orthorhombic KAl(HfO3)(OH)2 (Cmcm)
functional: ML-r2SCAN
remark: without LO-TO splitting
top zone-centre optical mode: 3775 cm⁻¹

tetragonal Hg(NO3)2 (P42/nmc)
functional: ML-r2SCAN
remark: without LO-TO splitting
top zone-centre optical mode: 1485 cm⁻¹

Li6UO6 (R-3m)
functional: ML-r2SCAN
remark: without LO-TO splitting
top zone-centre optical mode: 731 cm⁻¹

cubic MnCo4In (F-43m)
functional: ML-r2SCAN
remark: without LO-TO splitting
top zone-centre optical mode: 297 cm⁻¹

Ti15Cr2InGe12C (P63/mmc)
functional: ML-r2SCAN
remark: without LO-TO splitting
top zone-centre optical mode: 511 cm⁻¹

orthorhombic K3Ba2Sr4Pa3O15 (Imma)
functional: ML-r2SCAN
remark: without LO-TO splitting
top zone-centre optical mode: 685 cm⁻¹

ScFeCr2O6 (R3)
functional: ML-r2SCAN+U
remark: without LO-TO splitting
top zone-centre optical mode: 670 cm⁻¹

cubic RaLuAcRuO6 (F-43m)
functional: ML-PBE0
remark: without LO-TO splitting
top zone-centre optical mode: 758 cm⁻¹

MnP2O6Cl2 (P-3)
functional: ML-r2SCAN+rVV10
remark: without LO-TO splitting
top zone-centre optical mode: 1200 cm⁻¹

CoAl2VO6 (R3)
functional: ML-r2SCAN
remark: without LO-TO splitting
top zone-centre optical mode: 733 cm⁻¹

cubic Cu3B7O12 (F-43c)
functional: ML-r2SCAN+U
remark: without LO-TO splitting
top zone-centre optical mode: 1249 cm⁻¹

triclinic Sb3Te2H12CI4 (P-1)
functional: ML-r2SCAN+rVV10
remark: without LO-TO splitting
top zone-centre optical mode: 2958 cm⁻¹